# Machine-learning estimates for known or invented materials (not simulated directly)

| Formula | Space group | Case | Functional | Remark | Result |
|---|---|---|---|---|---|
| TiGe2 contact to AlGaAs2(110) | - | - | ML-r2SCAN meta-GGA | - | specific interfacial energy 1.02 J/m² |
| V2NpNa3S6 | C2/m | v_S⁰ defect, under sulfur-rich conditions | ML-r2SCAN meta-GGA | - | ΔE_f 3.59 eV |
| a-LaSiAlOx (La:Si:Al = 68:20:12) | - | - | ML-r2SCAN meta-GGA | a learned potential made the glass | energy of formation per atom -3.47 eV atom⁻¹ |
| Al(111) bonded to Sc2O3(110) | - | - | ML-r2SCAN+rVV10 with HSE06 band edges | - | Φ_Bn 1.45 eV |
| ZrKCsTeO6 | Amm2 | - | ML-r2SCAN meta-GGA | - | m_h 2.33 m₀ |
| AlGaSiSe4 | P4 | N on Se's site | an ML model of the study of a defect (r2SCAN, against HSE06's band edges) | further charges may be stable | defect formation energy (DFE) with E_F at the center of the band gap, under defect-favoring growth conditions 1.98 eV |
| GaTlZnTe4 | I-4 | - | ML-r2SCAN+rVV10 | - | average electron effective mass 0.29 m₀ |
| BaGe contact to Si(111) | - | - | ML-r2SCAN with HSE06 band edges | this method failed a lab check | Φ_Bn 0.61 eV |
| Zr15CeCa16O48(-111) slab | P-1 | from the bulk band edges | ML-r2SCAN meta-GGA | - | E_vac − E_VBM 6.21 eV |
| TiTeO3F2 | P4/nmm | interstitial F, in the growth that favours it most | ML-r2SCAN with HSE06 band edges | further charges may be stable | formation energy ΔE_f with the Fermi level at the center of the bandgap 1.32 eV |
| Zr0.8Ca0.2O1.8/1L-MoS2 | - | - | ML-r2SCAN with hybrid band edges | a learned potential made the glass; this method failed a lab check | E_c(insulator) - E_c(semiconductor) 2.51 eV |
| GeSi7C8(100) slab | Pmm2 | - | ML-r2SCAN meta-GGA | - | E_vac − E_VBM 5.51 eV |